Compound & Space group & Case & Functional & Remark & Valence band maximum below the vacuum level [eV] \\
\hline
LaAuS2 & C2/m & (101) surface, from the bulk band edges & ML-DFT-HSE06 & - & 5.78 \\
antiperovskite Ca3SbN & - & (210) surface plane, from the bulk band edges & ML-DFT-HSE06 & - & 3.10 \\
KNa3La4Nb16O48 & P-1 & (1-10) surface, from the bulk band edges & ML-DFT-HSE06 & - & 7.63 \\
germanane (germanium monohydride) & #164 & (0001) surface plane, from the bulk band edges & ML-DFT-HSE06 & - & 4.98 \\
CaZnSeS & #156 & (11-20) surface plane, from the bulk band edges & ML-DFT-HSE06 & - & 5.28 \\
Ca8Zn7Ga14O36 & #5 & (001) surface plane, from the bulk band edges & ML-DFT-HSE06 & - & 6.96 \\
Ni3Sc2O7 & #36 & (100) surface plane, from the bulk band edges & ML-r²SCAN+U & - & 5.19 \\
La3ScSe6 & #58 & (010) surface plane, from the bulk band edges & ML-r²SCAN+rVV10 & - & 5.16 \\
yttrium fluorosulfide (YSF) & #63 & (010) surface plane, from the bulk band edges & ML-DFT-r2SCAN & - & 6.47 \\
Rb2BaCaTl2Cr2O12 & #166 & (01-12) surface plane, from the bulk band edges & ML-DFT-HSE06 & - & 6.85 \\
HoAl3O6 & #193 & (0001) surface plane, from the bulk band edges & ML-DFT-r2SCAN & 4f levels left out & 4.51 \\
scandium niobate (ScNbO4) & #13 & (111) surface plane, from the bulk band edges & ML-DFT-r2SCAN & - & 7.59 \\
Ca2OSe & #122 & (001) surface plane, from the bulk band edges & ML-DFT-HSE06 & - & 4.97 \\
BaHgTe2 & #14 & (110) surface plane, from the bulk band edges & ML-DFT-HSE06 & - & 4.96 \\
Ba3Sn3As4O12 & P-1 & (011) surface, from the bulk band edges & ML-DFT-HSE06 & - & 5.25 \\
AgLi2AsS4 & #121 & (001) surface plane, from the bulk band edges & ML-DFT-r2SCAN & - & 5.79 \\
BaCu2F8 & #97 & (103) surface plane, from the bulk band edges & ML-DFT-HSE06 & - & 10.51 \\
cesium dodecachlorododecaborate (Cs2B12Cl12) & #148 & (10-14) surface plane, from the bulk band edges & ML-DFT-HSE06 & - & 7.47 \\
In2SiTe & #122 & (110) surface plane, from the bulk band edges & ML-DFT-HSE06 & - & 5.10 \\
BeAlCrO4 & Pnma & (101) surface, from the bulk band edges & ML-DFT-HSE06 & - & 7.26 \\
HgCd3Te4 & #31 & (100) surface plane, from the bulk band edges & ML-DFT-HSE06 & - & 5.60 \\
Mg2CdSe3 & #9 & (010) surface plane, from the bulk band edges & ML-r²SCAN+rVV10 & - & 6.47 \\
barium selenide (BaSe) & #62 & (100) surface plane, from the bulk band edges & ML-DFT-HSE06 & - & 4.94 \\
CaGa2O(BO3)2 & #167 & (10-14) surface plane, from the bulk band edges & ML-DFT-HSE06 & - & 8.24 \\